A machine-learned model estimated all of the following values to approximate the stated functional; they are not calculations or measurements. Some random noise has been added.

With ML-r2SCAN, the segregation energy (negative when the best interface site is more stable than a site inside the semiconductor) for Ta at an interstitial site at an interface site in the HfIr3/Si(001) stack (remark: an idealized interface) is -3.2 eV.
Estimated segregation energy (dopant energy at the best interface site minus that inside the semiconductor) for one Fe atom in an interstitial position at the interface of LaZn4 (relaxed from COD 2018489) on Si(001) (remark: an idealized interface) (ML-r2SCAN): -2.33 eV.
If ML-r2SCAN is used for the Nb interstitial in the interfacial region of Ir2Si/Si(110) (remark: an idealized interface), the resulting segregation energy (minimum dopant energy over interface sites minus its energy within the semiconductor) is -2.8 eV.
Estimated best-site segregation energy for Si at a site normally held by Ge at the TiAl3/Ge(001) interface (remark: an idealized interface) (ML-r2SCAN): -0.18 eV.
The value we adopt for the ML-r2SCAN bulk-to-interface segregation energy of As substituting for Ge at the plane of contact between Rh and Ge(001) (remark: an idealized interface) is -1.2 eV.
ML-r2SCAN | substitutional Se on the Si site at an interface site in the Na (bcc)/SiGe(001) stack (remark: an idealized interface) | segregation energy per atom (most stable interface position minus a position inside the semiconductor) | about -1.2 eV
For reference, the ML-r2SCAN segregation energy for a single Zn interstitial placed at the YRh5-on-Si(110) interface (remark: an idealized interface) is -3.39 eV.
The entry for interstitial Li at the interface of Si(111) with an overlayer of Hf5Ge3 (remark: an idealized interface) records the ML-r2SCAN segregation energy (negative when the best interface site is more stable than a site inside the semiconductor) as about -0.9 eV.
The ML-r2SCAN value of the interfacial segregation energy (energy at the preferred interface site, taking the semiconductor interior as zero) for As substituting for Ge sitting between the HfAl3 film and the Ge(110) surface (remark: an idealized interface) is about -1.2 eV.
The ML-r2SCAN number for the segregation energy (final minus initial energy as the dopant leaves the semiconductor interior for the best interface site) of the Cr_i defect located at the Si(110)/YB12 boundary (remark: an idealized interface) is -2.4 eV.
In the case of interstitial O where amorphous Nb2O5 meets Si(001) (remark: an idealized interface; a learned potential made the glass), the minimum segregation energy (interface minus semiconductor interior, at the most favourable site) from ML-r2SCAN is -1.1 eV.
If ML-r2SCAN is used for the ScNi/Si(001) heterointerface hosting substitutional Mg on the Si site (remark: an idealized interface), the resulting segregation energy is about -4.28 eV.
